Surrogate-model predictions

| Formula | Functional | Remark | Interfacial work of separation [J m-2] |
|---|---|---|---|
| film of tetragonal AgYTe$_{2}$ (001) on MoSi2-type OsAl$_{2}$ (001) | estimated r2SCAN+rVV10 | - | 0.93 |
| film of cubic CdS (110) on orthorhombic BaPbO$_{3}$ (001) | estimated r2SCAN+rVV10 | - | 1.13 |
| La (001) on top of V-terminated A15-type V$_{3}$Si (001) | estimated r2SCAN+rVV10 | this method has passed no lab check, and failed one on pairs that react | 2.72 |
| film of monoclinic Pt$_{3}$Si (110) on CsCl-type PrHg (111) | estimated r2SCAN+rVV10 | - | 3.72 |
| Fd-3m SrPd2(110) on C2/m Pt3Si(10-1) | estimated r2SCAN+rVV10 | - | 3.28 |
| film of cubic Ir (100) on trigonal Zr$_{5}$Te$_{6}$ (10-11) | estimated r2SCAN+rVV10 | - | 3.06 |
| film of tetragonal TaAs (001) on hexagonal MgTe (11-20) | estimated r2SCAN+rVV10 | this method failed a lab check: work of separation | 1.5 |
| film of orthorhombic YGe (111) on rock-salt NdTe (100) | estimated r2SCAN+rVV10 | - | 1.16 |
| CoAl (110) on top of HfO$_{2}$ (110) (polar orthorhombic hafnia type) | estimated r2SCAN+rVV10 | this method failed a lab check: a work of adhesion's change between two substrates | 1.84 |
| Tl (0001) on top of In$_{2}$O$_{3}$ (110) (bixbyite type) | estimated r2SCAN+rVV10 | this method failed a lab check: a work of adhesion's change between two substrates | 1.01 |
| film of tetragonal WSi$_{2}$ (110) on fcc Ag (110) | estimated r2SCAN+rVV10 | - | 2.3 |
| R-3m CdCl2(0001) on I4/m Ga2Te5(121) | estimated r2SCAN+rVV10 | - | 0.19 |
| film of tetragonal Nb$_{5}$Te$_{4}$ (110) on ferroelectric orthorhombic ZrO$_{2}$ (100) | estimated r2SCAN+rVV10 | this method failed a lab check: work of separation | 1.07 |
| Pm-3m ScAl3(111) on C2/m MgV2O6(001) | estimated r2SCAN+rVV10 | this method failed a lab check: work of separation | 1.36 |
| film of hexagonal HfB$_{2}$ (0001) on antifluorite Li$_{2}$O (111) | estimated r2SCAN+rVV10 | this method failed a lab check: work of separation | 1.79 |
| film of cubic RuGe (100) on trirutile ZnSb$_{2}$O$_{6}$ (100) | estimated r2SCAN+rVV10 | - | 1.79 |
| film of bcc Ta (110) on triclinic CaGe$_{2}$O$_{5}$ (010) | estimated r2SCAN+rVV10 | this method failed a lab check: work of separation | 2.57 |
| film of tetragonal CdZnTe$_{2}$ (001) [zincblende (100)] on cubic BaF$_{2}$ (110) | estimated r2SCAN+rVV10 | - | 0.47 |
| film of hexagonal YCu$_{5}$ (0001) on SiO$_{2}$ (101) (I-42d) | estimated r2SCAN+rVV10 | this method failed a lab check: work of separation | 2.55 |
| film of cubic LaPt$_{2}$ (100) on cubic Cu$_{3}$TaS$_{4}$ (100) | estimated r2SCAN+rVV10 | this method failed a lab check: work of separation | 1.88 |
| F-43m BeSe(100) on Ibam Na3AgO2(001) | estimated r2SCAN+rVV10 | - | 1.39 |
| film of hexagonal YB$_{2}$ (10-11) on rhombohedral AlF$_{3}$ (01-12) | estimated r2SCAN+rVV10 | this method failed a lab check: work of separation | 0.99 |
| film of orthorhombic SrRuO$_{3}$ (100) on orthorhombic YGe (001) | estimated r2SCAN+rVV10 | - | 2.31 |
| film of hexagonal AlB$_{2}$ (0001) on rhombohedral B$_{6}$P (10-11) | estimated r2SCAN+rVV10 | this method failed a lab check: work of separation | 3.28 |
| Fm-3m Ag(100) on P6/mmm SrAg5(0001) | estimated r2SCAN+rVV10 | - | 2.13 |
| film of rhombohedral LaAlO$_{3}$ (0001) on monoclinic SrAl$_{4}$O$_{7}$ (100) | estimated r2SCAN+rVV10 | - | 2.06 |
| P63/mmc Cd(0001) on Fm-3m K2Pt(110) | estimated r2SCAN+rVV10 | this method failed a lab check: work of separation | 0.96 |
| P-3m1 Co2AlSi2(11-20) on P63/mmc TiSe(10-10) | estimated r2SCAN+rVV10 | - | 1.67 |
| Fd-3m Si(110) on R-3m LiRhO2(0001) | estimated r2SCAN+rVV10 | - | 0.63 |
| film of tetragonal Nb$_{5}$Te$_{4}$ (110) on bcc Cr (100) | estimated r2SCAN+rVV10 | - | 1.66 |
| film of orthorhombic Mo$_{2}$C (010) on rhombohedral Ba$_{2}$PCl (0001) | estimated r2SCAN+rVV10 | this method failed a lab check: work of separation | 1.18 |
| I41/amd YSi2(103) on R-3m Sb(0001) | estimated r2SCAN+rVV10 | - | 0.58 |